Estimates, from a fitted model

Columns: ML-estimated elastic constant C12 [gigapascals]; ML-estimated Young's modulus [GPa]; ML-estimated total thermal conductivity [W/(m K)]
Im-3m TiNbMo 130 144 28.5
TaCd3 80 133 43.3
SeS2 5.2 18.9 2.19
SrH2O2 29 48.4 8.1
Cs2LiBiBr6 11 20.9 0.271
CoF 90 88 12.2
KAgSO4 37 37.3 1.06
Nb3In0.1Sn0.9 120 112 9.7
FePt2 140 231 56
Zn0.74Fe0.153Mg0.027Ni0.08In1.99O4 130 159 6.3
Rb2PtBr6 10 17.8 0.65
P-3m1 Zn0.97Mn0.03O2H2 45 44.3 6.6
Ti0.2Sn0.8 35 102 23.6
Rb2SnI2Cl2 7.2 17.4 0.415
ReB3O8 31 65 7.0
LiFeF4 48 85 3.87
Ag6PO5Br 64 42.7 0.69
Ca3TlCl9 13 24.2 1.00
Al0.8Co6.32W0.8448S0.0352 170 262 19.5
AlGe3 41 94 27.0
Fe0.73Mn0.27 110 208 20.3
Zn0.45Mn2.55O4 120 152 4.29
Yb0.04Ho0.96 27 62 9.2
Ta3P1.44Te5.56 25 76 1.77
Mn2.32Ge1.68 56 167 3.86
F-43m Hg0.99Cd0.01Te 40 37.0 1.62
CsMgF3 27 65 2.28
CeY6 27 55 8.2
Ti0.19W0.81C2 220 522 36.8
Sm2Al5Ru3 80 148 14.1
P63/mmc Hf0.16Ti0.84 90 118 17.4
Gd0.04Tb1.96Ti2O7 130 259 2.02